# Surrogate-model predictions for materials that may not exist (not calculations)

Ni3Au deposited on a-HfO2 by ML-r2SCAN (remark: a learned potential made the glass) → work per unit area to separate the interface without relaxation 1.30 J m-2
crystalline Ir on amorphous HfSiO4 by ML-r2SCAN (remark: a learned potential made the glass) → work per unit area to separate the interface without relaxation 0.74 J m-2
Sn3Tc on amorphous Al2O3 with 2 O/nm² between them by ML-r2SCAN (remark: a learned potential made the glass) → work per unit area to separate the interface without relaxation 1.12 J m-2
crystalline NbYC2 deposited on a-ZrO2 by ML-r2SCAN (remark: a learned potential made the glass) → work per unit area to separate the interface without relaxation 2.98 J m-2